A fitted model's guesses for materials that may not exist (not calculations)

We ran ML-r2SCAN+rVV10 with HSE06 band edges on tetragonal Ba3In2O6(001) with a cubic LaPd3(100) overlayer (remark: this method failed a lab check) and found that its electron barrier is -0.31 eV.
When Fm-3m Cu(100) on Fm-3m SrO(100), fit 2 is calculated with ML-r2SCAN+rVV10 with HSE06 band edges (remark: this method failed a lab check), the electron barrier is 2.10 eV.
We ran ML-r2SCAN+rVV10 with HSE06 band edges on trigonal BaSb2O6(11-20) with a cubic ZrIr3(100) overlayer (remark: this method failed a lab check) and found that its electron barrier is 0.77 eV.
When Fm-3m Au(100) on P-3m1 CaMg2N2(10-11) is calculated with ML-r2SCAN+rVV10 with HSE06 band edges (remark: this method failed a lab check), the electron barrier is 2.45 eV.
When Pm-3m LaPb3(100) on Pbam PbZrO3(011) is calculated with ML-r2SCAN+rVV10 with HSE06 band edges (remark: this method failed a lab check), the electron barrier is 0.45 eV.
We ran ML-r2SCAN+rVV10 with HSE06 band edges on GaSe(0001) [P6_3/mmc] with a B2 HoHg(110) overlayer (remark: this method failed a lab check; 4f levels left out) and found that its electron barrier is 0.67 eV.
When I4/m Ta4N5(001) on Cc Cu2SnS3(010) is calculated with ML-r2SCAN+rVV10 with HSE06 band edges (remark: this method failed a lab check), the electron barrier is 0.06 eV.
We ran ML-r2SCAN+rVV10 with HSE06 band edges on I41md TaAs(103) on Fd-3m Lu2Ti2O7(110) (remark: this method failed a lab check) and found that its electron barrier is 0.66 eV.